Rough figures, taken from calculations and perturbed at random

{"formula": "alpha-quartz SiO2", "case": "Sn–F defect pair (Sn(Si)–F(i))", "xc": "approximate HSE", "remark": "Sn_Si–F_i can rearrange into a lower defect; F_i can rearrange into a lower defect", "binding energy (positive if they attract) (Fermi level at mid-gap) [eV]": 0.86}
{"formula": "c-Si", "case": "Sn–Si defect pair (Sn(Si)–Si(i))", "xc": "approximate HSE", "binding energy (positive if they attract) (Sn_Si(0) + Si_i(0) → Sn_Si–Si_i(0)) [eV]": 0}
{"formula": "ferroelectric orthorhombic HfO2", "case": "Sc–Ta defect pair (Sc(Hf)–Ta(Hf))", "xc": "approximate HSE", "binding energy (positive if they attract) (Sc_Hf(-1) + Ta_Hf(-1) → Sc_Hf–Ta_Hf(-2)) [eV]": -0.08}
{"formula": "alpha-Ge", "case": "C–S defect pair (C(Ge)–S(Ge))", "xc": "approximate HSE", "binding energy (positive if they attract) (C_Ge(0) + S_Ge(+1) → C_Ge–S_Ge(+1)) [eV]": 0.56}
{"formula": "zinc-blende GaAs", "sg": "F-43m", "case": "Si on Ga's site next to a vacancy of As", "xc": "approximate HSE", "remark": "Si_Ga–v_As(-1) can rearrange into a lower defect; Si_Ga–v_As can rearrange into a lower defect; v_As can rearrange into a lower defect", "binding energy (positive if they attract) (Si_Ga(+1) + v_As(-1) + e⁻ → Si_Ga–v_As(-1)) [eV]": 0.56}
{"formula": "zinc-blende SiGe", "case": "vacancy–O defect pair (V(Si)–O(i)), chemically ordered alloy", "xc": "approximate HSE", "remark": "v_Si–O_i(-2) can rearrange into a lower defect", "binding energy (positive if they attract) (v_Si(-2) + O_i(0) → v_Si–O_i(-2)) [eV]": 0.96}
{"formula": "4H-SiC", "sg": "P63mc, no. 186", "case": "vacancy–vacancy defect pair (V(C)–V(C))", "xc": "approximate HSE", "binding energy (positive if they attract) (v_C(0) + v_C(+1) → v_C–v_C(+1)) [eV]": 1.4}
{"formula": "corundum (Al2O3)", "case": "Ti–Zr defect pair (Ti(Al)–Zr(Al))", "xc": "approximate HSE", "binding energy (positive if they attract) (Ti_Al(0) + Zr_Al(0) → Ti_Al–Zr_Al(0)) [eV]": 1.4}
{"formula": "wurtzite BeO", "case": "B–F defect pair (B(Be)–F(O))", "xc": "approximate HSE", "remark": "B_Be–F_O(-4) can rearrange into a lower defect; B_Be–F_O(-4) may not be converged; B_Be–F_O can rearrange into a lower defect", "binding energy (positive if they attract) (B_Be(-3) + F_O(-1) → B_Be–F_O(-4)) [eV]": 1.97}
{"formula": "wurtzite AlN", "case": "Ca–Hf defect pair (Ca(Al)–Hf(Al))", "xc": "approximate HSE", "binding energy (positive if they attract) (Ca_Al(-1) + Hf_Al(+1) → Ca_Al–Hf_Al(0)) [eV]": 0.25}
{"formula": "baddeleyite (ZrO2)", "case": "Ca–Y defect pair (Ca(Zr)–Y(Zr))", "xc": "approximate HSE", "remark": "the host may rearrange around Ca_Zr–Y_Zr(0); the host may rearrange around Ca_Zr(0)", "binding energy (positive if they attract) (between neutral defects) [eV]": 1.15}
{"formula": "ZnGaInO4", "sg": "P2/m, no. 10", "case": "vacancy–H defect pair (V(In)–H(i)), chemically ordered alloy", "xc": "approximate HSE", "binding energy (positive if they attract) (v_In(-3) + H_i(+1) → v_In–H_i(-2)) [eV]": 2.46}
{"formula": "β-Ga2O3", "sg": "C2/m", "case": "Al on Ga's site next to Zr on Ga's site", "xc": "approximate HSE", "binding energy (positive if they attract) (Al_Ga(0) + Zr_Ga(+1) → Al_Ga–Zr_Ga(+1)) [eV]": 0.19}
{"formula": "rutile GeO2", "sg": "P42/mnm", "case": "As on Ge's site next to a vacancy of Ge", "xc": "approximate HSE", "remark": "As_Ge–v_Ge can rearrange into a lower defect; v_Ge can rearrange into a lower defect", "binding energy (positive if they attract) (Fermi level at mid-gap) [eV]": 1.83}
{"formula": "hexagonal GaN", "case": "Mn–vacancy defect pair (Mn(Ga)–V(N))", "xc": "approximate HSE", "binding energy (positive if they attract) (Mn_Ga(0) + v_N(+1) → Mn_Ga–v_N(+1)) [eV]": 0.15}
{"formula": "HfZrO4", "sg": "Pc", "case": "Al on Zr's site next to Y on Hf's site, an ordered alloy", "xc": "approximate HSE", "binding energy (positive if they attract) (between neutral defects) [eV]": 1.46}
{"formula": "zircon-type HfSiO4", "case": "Ti–vacancy defect pair (Ti(Hf)–V(O))", "xc": "approximate HSE", "binding energy (positive if they attract) (Ti_Hf(-2) + v_O(0) → Ti_Hf–v_O(-2)) [eV]": 0.47}
{"formula": "diamond (C)", "case": "C–H defect pair (C(i)–H(i))", "xc": "approximate HSE", "binding energy (positive if they attract) (C_i(0) + H_i(0) → C_i–H_i(0)) [eV]": 4.44}
{"formula": "A-type La2O3", "case": "Al–Zr defect pair (Al(La)–Zr(La))", "xc": "approximate HSE", "binding energy (positive if they attract) (Al_La(0) + Zr_La(-1) → Al_La–Zr_La(-1)) [eV]": 0.4}
{"formula": "c-BN", "case": "Be–vacancy defect pair (Be(B)–V(N))", "xc": "approximate HSE", "remark": "v_N can rearrange into a lower defect", "binding energy (positive if they attract) (Be_B(-1) + v_N(0) → Be_B–v_N(-1)) [eV]": 0.77}
{"formula": "rhombohedral perovskite AlLaO3", "case": "N–vacancy defect pair (N(O)–V(Al))", "xc": "approximate HSE", "remark": "the host may rearrange around N_O–v_Al(+4); the host may rearrange around v_Al(+1)", "binding energy (positive if they attract) (N_O(+3) + v_Al(+1) → N_O–v_Al(+4)) [eV]": 7.31}
{"formula": "bixbyite In2O3", "sg": "Ia-3", "case": "Zr on In's site next to Zr on In's site", "xc": "approximate HSE", "binding energy (positive if they attract) (Zr_In(+1) + Zr_In(+1) → Zr_In–Zr_In(+2)) [eV]": -0.59}
{"formula": "zinc-blende ZnS", "sg": "F-43m, no. 216", "case": "Ag–vacancy defect pair (Ag(Zn)–V(S))", "xc": "approximate HSE", "binding energy (positive if they attract) (Fermi level at the conduction band's bottom) [eV]": 1.08}
{"formula": "zinc-blende InP", "case": "Cd–Mg defect pair (Cd(In)–Mg(In))", "xc": "approximate HSE", "remark": "the host may rearrange around Cd_In–Mg_In(0)", "binding energy (positive if they attract) (between neutral defects) [eV]": -0.28}